In place of calculations or measurements, all entries below give a machine-learned model's estimate of what the named method would yield. Some random noise has been added.

With ML-HSE06, the pairing energy (isolated neutral defects minus neutral pair, positive if bound) for S on the O sublattice in the first coordination shell of the Ba_Hf substitutional defect in polar orthorhombic HfO2 is about 0.8 eV.
System: the nearest-neighbour pair of Cl on the O sublattice and substitutional Sb on the O site in β-Ga2O3 (remark: all defects neutral); functional: ML-HSE06; defect-pair binding energy: 0.4 eV.
Question: For the nearest-neighbour pair of substitutional Te on the Se site and an adsorbed Pt atom in monolayer WSe2, what is the binding energy (neutral pair relative to its separate neutral parts, positive if bound) in ML-HSE06? Answer: 0.1 eV.
Our ML-HSE06 estimate of the pair binding energy (energy of the isolated neutral defects minus that of the neutral pair) for the first-neighbour pair formed by the Mn_Zr substitutional defect and an interstitial Pd atom in ZrO2 (P21/c) is 4.6 eV.
The ML-HSE06 result for the neutral-pair binding energy of the first-neighbour pair formed by the Co_Ti substitutional defect and the Zn_i defect in TiO2 (P42/mnm) is 3.7 eV.
Note on interstitial Au and one Cr atom in an interstitial position in adjacent positions in the zinc-blende ZnS lattice (remark: all defects neutral): pair binding energy with ML-HSE06 is 1.9 eV.
ML-HSE06 predicts the neutral complex binding energy for the nearest-neighbour pair of substitutional Be on the Y site and the Zr_i defect in Y2O3 to be about 8.0 eV.
For a complex of Cl substituting for F and an extra C atom between lattice sites at nearest-neighbour separation in CaF2 (Fm-3m), ML-HSE06 gives the neutral complex binding energy as -0.2 eV.
The value we adopt for the ML-HSE06 pair stabilization energy (energy saved by combining two neutral defects into a neutral complex) of one C atom in place of a host F atom and a single B interstitial in adjacent positions in the CaF2 (Fm-3m) lattice is 6.9 eV.
Turning to InGaZnO4 with the Se_O substitutional defect sitting right next to the Ga monovacancy, the ML-HSE06 neutral-state binding energy amounts to about 3.0 eV.
